Note: every value here is a machine-learned estimate of the named method's result; none was calculated or measured. Some random noise has been added.

Using ML-estimated r2SCAN, we find that the dopant segregation energy (best interface site relative to the semiconductor interior, negative if the interface is preferred) for a single As atom replacing Ge at the interface of Ge(110) with an overlayer of CoSi2 (fluorite type) (remark: an idealized interface) is -1.0 eV.
As for Ba(110) bonded to TaN-ended ε-Fe2N-type Ta2N(10-11) with 1.12 ML of F in between (remark: this method has passed no lab check, and failed one on pairs that react), the work of adhesion (energy per area to part the interface into relaxed surfaces, leaving the impurity where the energy is lower) with ML-estimated r2SCAN+rVV10 comes out at about 1.42 J/m2.
The ML-estimated r2SCAN+rVV10 number for the work of separation (relaxed separated slabs minus the joined interface, per unit area, with the impurity on its preferred side) of Nb(110) deposited over 0.35 ML of H on rock salt-type NaCl(110) (remark: this method failed a lab check: a work of adhesion's change between two substrates) is 0.55 J/m².
The table lists the ML-estimated r2SCAN+rVV10 work of adhesion (energy per area to part the interface into relaxed surfaces, leaving the impurity where the energy is lower) for TaN-ended tungsten carbide-type TaN(10-11) coated with K(110), with Mn at a dose of 1.4e15 cm^-2 at the boundary (remark: this method has passed no lab check, and failed one on pairs that react) as 1.2 J/m².
For the binding energy (drop in energy from two distant neutral defects to one neutral pair) for a single Hf interstitial adjacent to a substitutional Sr atom in silicon, the ML-estimated HSE06 value is 2.7 eV.
For a system consisting of W(110) bonded to Ta-ended TaN(0001) (tungsten carbide structure) with S at a coverage of 0.43 ML in between (remark: not checked against measurements), the ML-estimated r2SCAN relaxed work of adhesion is about 1.8 J/m².
In the ML-estimated HSE06 description of the V_Sc defect and the Pd-on-Sc substitution side by side in Sc2O3, the binding energy (neutral pair relative to its separate neutral parts, positive if bound) is 1.1 eV.
We consider Sn substituting for Si as a nearest neighbour of an extra Au atom between lattice sites in SiC (F-43m), for which the ML-estimated HSE06 binding energy (energy released when two neutral defects form a neutral pair) is 0.2 eV.
Density functional theory with ML-estimated r2SCAN puts the work of adhesion (energy per area to part the interface into relaxed surfaces, leaving the impurity where the energy is lower) for the Ag(111)/MoB(112) (α-MoB structure) boundary decorated with 7.8e14 atoms/cm² of Cl (remark: not checked against measurements) at 0.30 J/m2.
